* AuCo3Ta2 (P63/mmc): ML-DFT-r2SCAN ρ × λ (worst axis) 23.4 ×10⁻¹⁶ Ω m²
* AuSr3As (C2/m): ML-r2SCAN+rVV10 ρ × λ (worst axis) 89 ×10⁻¹⁶ Ω m²
* LaNiPdGaSb (P4/nmm): ML-DFT-r2SCAN ρ × λ (worst axis) 24.5 ×10⁻¹⁶ Ω m²
* Al5Ba6C (R-3c): ML-DFT-r2SCAN ρ × λ (worst axis) 73 ×10⁻¹⁶ Ω m²
* BiInTi4Te2 (P-6m2): ML-DFT-r2SCAN ρ × λ (worst axis) 54 ×10⁻¹⁶ Ω m²
* La2Rh4Sb3Sn (P-4m2): ML-DFT-r2SCAN ρ × λ (worst axis) 37.1 ×10⁻¹⁶ Ω m²
* CrFe2Ni (I4/mmm): ML-DFT-r2SCAN ρ × λ (worst axis) 11.4 ×10⁻¹⁶ Ω m²
* Rb2Cu5Sb5Pd14 (P4/mnc): ML-DFT-r2SCAN ρ × λ (worst axis) 63 ×10⁻¹⁶ Ω m²
* BaTi4W2N7 (R3m): ML-DFT-r2SCAN ρ × λ (worst axis) 51 ×10⁻¹⁶ Ω m²
* Ca2CuMg2 (P-3m1): ML-DFT-r2SCAN ρ × λ (worst axis) 17.2 ×10⁻¹⁶ Ω m²
* La13Ga2Fe14 (P1): ML-DFT-r2SCAN ρ × λ (worst axis) 78 ×10⁻¹⁶ Ω m²
* Ti2In2Ca (Cmcm): ML-r2SCAN+rVV10 ρ × λ (worst axis) 107 ×10⁻¹⁶ Ω m²
* V3Y5 (C2/m): ML-DFT-r2SCAN ρ × λ (worst axis) 61 ×10⁻¹⁶ Ω m²
* In2Ca3Mg (P4/mmm): ML-DFT-r2SCAN ρ × λ (worst axis) 17.2 ×10⁻¹⁶ Ω m²
* Au2Pt3Ga2Sr3 (Cm): ML-DFT-r2SCAN ρ × λ (worst axis) 39.8 ×10⁻¹⁶ Ω m²
* TaRh2Pd (P4/mmm): ML-DFT-r2SCAN ρ × λ (worst axis) 11.6 ×10⁻¹⁶ Ω m²
* Zr6Al2InGa2Ag (P-31m): ML-DFT-r2SCAN ρ × λ (worst axis) 24.9 ×10⁻¹⁶ Ω m²
* Bi2CuY6 (P-62m): ML-r2SCAN+rVV10 ρ × λ (worst axis) 68 ×10⁻¹⁶ Ω m²
* Ni9AgBi2 (P4/mmm): ML-DFT-r2SCAN ρ × λ (worst axis) 32.2 ×10⁻¹⁶ Ω m²
* Y2Ge3 (Fmmm): ML-DFT-r2SCAN ρ × λ (worst axis) 35.2 ×10⁻¹⁶ Ω m²
* Ru4MgSc5 (P4/mmm): ML-DFT-r2SCAN ρ × λ (worst axis) 14.7 ×10⁻¹⁶ Ω m²
* Pd2RhFe (P4mm): ML-DFT-r2SCAN ρ × λ (worst axis) 14.0 ×10⁻¹⁶ Ω m²
* NiFe3Hf4 (Pmmm): ML-DFT-r2SCAN ρ × λ (worst axis) 15.9 ×10⁻¹⁶ Ω m²
* Ru4Ba3P4 (Immm): ML-DFT-r2SCAN ρ × λ (worst axis) 72 ×10⁻¹⁶ Ω m²
* Sc4SbNSe2 (P2/m): ML-DFT-r2SCAN ρ × λ (worst axis) 35.6 ×10⁻¹⁶ Ω m²
* Zr4BN (P2/m): ML-DFT-r2SCAN ρ × λ (worst axis) 28.2 ×10⁻¹⁶ Ω m²
* BiUSe (P4/nmm): ML-r2SCAN+rVV10 ρ × λ (worst axis) 215 ×10⁻¹⁶ Ω m²
* NiAsO2 (P2/c): ML-DFT-r2SCAN ρ × λ (worst axis) 119 ×10⁻¹⁶ Ω m²
* InZn3Al2Hf6Sm (Amm2): ML-DFT-r2SCAN ρ × λ (worst axis) 38.0 ×10⁻¹⁶ Ω m²
* Ti5Ta3Mg2Sb3C4 (C2/c): ML-DFT-r2SCAN ρ × λ (worst axis) 46.9 ×10⁻¹⁶ Ω m²
* AuGaSe4 (R-3m): ML-r2SCAN+rVV10 ρ × λ (worst axis) 271 ×10⁻¹⁶ Ω m²
* Pt4IrCo5 (P4/mmm): ML-DFT-r2SCAN ρ × λ (worst axis) 16.9 ×10⁻¹⁶ Ω m²